Task: estimate the ML-r2SCAN meta-GGA result for the (221) surface plane of N5Al3 [Cmmm, orthorhombic].
Answer: *NH3 adsorption energy ΔE from r2SCAN -1.40 eV